Machine-learning estimates, not calculations

{"compound": "Fm3̄m MgO(100)/P4₂/mnm ZnF₂(101) interface", "method": "surrogate r2SCAN+rVV10", "ideal work of separation (W_sep) [J/m²]": 0.69}
{"compound": "Pm3̄n Mo₃Ga(111)/P4/nmm LaOF(101) interface", "method": "surrogate r2SCAN+rVV10", "remark": "this method failed a lab check: work of separation", "ideal work of separation (W_sep) [J/m²]": 1.96}
{"compound": "P6₃/mmc Er(0001)/P3₁21 AlPO₄(0001) interface", "method": "surrogate r2SCAN+rVV10", "remark": "this method failed a lab check: work of separation", "ideal work of separation (W_sep) [J/m²]": 2.56}
{"compound": "P6/mmm YGa2(10-11) on Cmcm ScSi(010)", "method": "surrogate r2SCAN+rVV10", "ideal work of separation (W_sep) [J/m²]": 1.84}